Values estimated by a neural network for materials that may not exist (not calculations)

Calculations on the interface of MgTe₀.₀₆₂₅Se₀.₉₃₇₅ with AlSb₀.₆₈₇₅P₀.₃₁₂₅ grown on Zn₀.₈₁₂₅Mg₀.₁₈₇₅Te(001) with ML-HSE06 + SOC (remark: this method failed a lab check) yield an electron barrier from the first layer into the second of -0.15 eV.
Calculations on the interface of Cd₀.₉₃₇₅Zn₀.₀₆₂₅Te with Hg₀.₁₂₅Zn₀.₃₇₅Cd₀.₅Te grown on Zn₀.₁₂₅Cd₀.₈₇₅Te(001) with ML-HSE06 + SOC (remark: this method failed a lab check) yield an electron barrier from the first layer into the second of -0.05 eV.
With ML-HSE06 + SOC, we obtain for the interface of InP₀.₂₅As₀.₇₅ with Al₀.₇₅Ga₀.₂₅As₀.₈₇₅P₀.₁₂₅ grown on GaAs(001) (remark: this method failed a lab check) an electron barrier from the first layer into the second of 0.71 eV.
Calculations on the interface of Ga₀.₁₂₅In₀.₈₇₅As with Ga₀.₅₆₂₅In₀.₄₃₇₅As grown on GaSb(110) with ML-HSE06 + SOC (remark: this method failed a lab check) yield an electron barrier from the first layer into the second of -0.06 eV.
With ML-HSE06 + SOC, we obtain for the interface of MgS with In₀.₈₇₅Ga₀.₁₂₅As₀.₅P₀.₅ grown on GaAs(110) (remark: this method failed a lab check) an electron barrier from the first layer into the second of -0.90 eV.
Calculations on GaAs0.0625P0.375Sb0.5625/In0.0625Al0.875Ga0.0625As on InP(110) with ML-HSE06 + SOC (remark: this method failed a lab check) yield an electron barrier from the first layer into the second of 0.13 eV.
With ML-HSE06 + SOC, we obtain for the interface of AlAs with In₀.₃₇₅Ga₀.₆₂₅As₀.₅P₀.₅ grown on GaAs(001) (remark: this method failed a lab check) an electron barrier from the first layer into the second of -0.16 eV.
Calculations on the interface of In₀.₀₆₂₅Al₀.₁₂₅Ga₀.₈₁₂₅As with Al₀.₈₁₂₅Ga₀.₁₈₇₅As₀.₅P₀.₅ grown on GaAs(001) with ML-HSE06 + SOC (remark: this method failed a lab check) yield an electron barrier from the first layer into the second of -0.06 eV.
Calculations on the interface of Ga₀.₈₇₅In₀.₁₂₅As with In₀.₁₂₅Al₀.₈₇₅P₀.₇₅Sb₀.₂₅ grown on GaAs(001) with ML-HSE06 + SOC (remark: this method failed a lab check) yield an electron barrier from the first layer into the second of 0.11 eV.
With ML-HSE06 + SOC, we obtain for GaP0.6875Sb0.3125/Al0.375Ga0.625As0.8125P0.1875 on GaAs(001) (remark: this method failed a lab check) an electron barrier from the first layer into the second of -0.01 eV.
With ML-HSE06 + SOC, we obtain for the interface of InSb₀.₀₆₂₅As₀.₉₃₇₅ with Al₀.₆₂₅In₀.₃₇₅As grown on InSb(001) (remark: this method failed a lab check) an electron barrier from the first layer into the second of 0.61 eV.
Calculations on the interface of Ga₀.₂₅Al₀.₇₅N with Al₀.₉₃₇₅In₀.₀₆₂₅N grown on GaN(101̄0) with ML-HSE06 + SOC (remark: this method failed a lab check) yield an electron barrier from the first layer into the second of 0.03 eV.
Calculations on the interface of Ga₀.₆₂₅Al₀.₃₇₅As with AlP grown on GaAs₀.₃₇₅P₀.₆₂₅(110) with ML-HSE06 + SOC (remark: this method failed a lab check) yield an electron barrier from the first layer into the second of -0.42 eV.
With ML-HSE06 + SOC, we obtain for Cd0.1875Mg0.8125S0.6875Se0.3125/ZnSe on Hg0.5625Zn0.4375Se(001) (remark: this method failed a lab check) an electron barrier from the first layer into the second of -0.34 eV.
With ML-HSE06 + SOC, we obtain for the interface of Ga₀.₈₁₂₅In₀.₁₈₇₅As with GaP₀.₄₃₇₅As₀.₅₆₂₅ grown on GaAs(001) (remark: this method failed a lab check) an electron barrier from the first layer into the second of 0.45 eV.
With ML-HSE06 + SOC, we obtain for the interface of ZnTe₀.₁₈₇₅S₀.₈₁₂₅ with Ge₀.₅Si₀.₅ grown on Ge(110) (remark: this method failed a lab check) an electron barrier from the first layer into the second of -0.06 eV.
With ML-HSE06 + SOC, we obtain for the interface of In₀.₂₅Al₀.₇₅As₀.₈₁₂₅Sb₀.₁₈₇₅ with GaSb₀.₃₇₅P₀.₆₂₅ grown on InAs₀.₈₁₂₅Sb₀.₁₈₇₅(001) (remark: this method failed a lab check) an electron barrier from the first layer into the second of -0.37 eV.
With ML-HSE06 + SOC, we obtain for the interface of In₀.₄₃₇₅Al₀.₅Ga₀.₀₆₂₅P with Sn grown on AlP(001) (remark: this method failed a lab check) an electron barrier from the first layer into the second of -0.19 eV.
Calculations on AlAs0.375P0.625/In0.1875Ga0.8125As0.75Sb0.25 on GaAs(001) with ML-HSE06 + SOC (remark: this method failed a lab check) yield an electron barrier from the first layer into the second of 0.09 eV.
With ML-HSE06 + SOC, we obtain for the interface of In₀.₅₆₂₅Al₀.₃₁₂₅Ga₀.₁₂₅As with In₀.₈₇₅Al₀.₁₂₅As₀.₃₇₅Sb₀.₆₂₅ grown on GaSb(001) (remark: this method failed a lab check) an electron barrier from the first layer into the second of 0.13 eV.
Calculations on the interface of Ge₀.₃₁₂₅Si₀.₆₈₇₅ with Ge₀.₉₃₇₅Si₀.₀₆₂₅ grown on Ge(110) with ML-HSE06 + SOC (remark: this method failed a lab check) yield an electron barrier from the first layer into the second of 0.25 eV.
With ML-HSE06 + SOC, we obtain for the interface of ZnS with In₀.₁₂₅Ga₀.₈₇₅P₀.₈₁₂₅Sb₀.₁₈₇₅ grown on GaAs(001) (remark: this method failed a lab check) an electron barrier from the first layer into the second of 0.13 eV.
Calculations on the interface of ZnTe₀.₃₁₂₅S₀.₆₈₇₅ with Ge grown on GaAs(001) with ML-HSE06 + SOC (remark: this method failed a lab check) yield an electron barrier from the first layer into the second of -0.15 eV.
Calculations on the interface of GaSb₀.₁₂₅As₀.₈₇₅ with Ga₀.₃₁₂₅Al₀.₆₈₇₅As grown on AlP₀.₇₅Sb₀.₂₅(001) with ML-HSE06 + SOC (remark: this method failed a lab check) yield an electron barrier from the first layer into the second of 0.25 eV.
With ML-HSE06 + SOC, we obtain for MgS0.5625Se0.4375/In0.0625Al0.625Ga0.3125As0.4375Sb0.5625 on InP(001) (remark: this method failed a lab check) an electron barrier from the first layer into the second of 0.10 eV.
Calculations on In0.4375Al0.5625As0.5625Sb0.4375/In0.875Al0.125As0.8125P0.1875 on In0.625Ga0.375As0.4375P0.5625(001) with ML-HSE06 + SOC (remark: this method failed a lab check) yield an electron barrier from the first layer into the second of -0.71 eV.
Calculations on the interface of Ga₀.₈₇₅In₀.₁₂₅As with Sn₀.₁₂₅Ge₀.₈₇₅ grown on InP(001) with ML-HSE06 + SOC (remark: this method failed a lab check) yield an electron barrier from the first layer into the second of -0.06 eV.
With ML-HSE06 + SOC, we obtain for the interface of Ga₀.₅In₀.₅As with In₀.₈₇₅Ga₀.₁₂₅As₀.₉₃₇₅P₀.₀₆₂₅ grown on Al₀.₇₅Ga₀.₂₅As(001) (remark: this method failed a lab check) an electron barrier from the first layer into the second of -0.20 eV.
With ML-HSE06 + SOC, we obtain for the interface of Zn₀.₂₅Cd₀.₇₅S₀.₈₇₅Se₀.₁₂₅ with In₀.₀₆₂₅Al₀.₃₁₂₅Ga₀.₆₂₅As grown on GaP(110) (remark: this method failed a lab check) an electron barrier from the first layer into the second of 0.54 eV.
With ML-HSE06 + SOC, we obtain for the interface of Al₀.₂₅In₀.₇₅As with Al₀.₂₅Ga₀.₇₅As₀.₃₁₂₅Sb₀.₆₈₇₅ grown on GaSb(001) (remark: this method failed a lab check) an electron barrier from the first layer into the second of 0.48 eV.
With ML-HSE06 + SOC, we obtain for HgS0.9375Se0.0625/GaAs0.9375Sb0.0625 on In0.0625Al0.375Ga0.5625As(001) (remark: this method failed a lab check) an electron barrier from the first layer into the second of 1.15 eV.
With ML-HSE06 + SOC, we obtain for the interface of AlSb₀.₈₇₅As₀.₁₂₅ with Ga₀.₁₂₅Al₀.₈₇₅Sb grown on In₀.₃₇₅Al₀.₆₂₅Sb(001) (remark: this method failed a lab check) an electron barrier from the first layer into the second of 0.08 eV.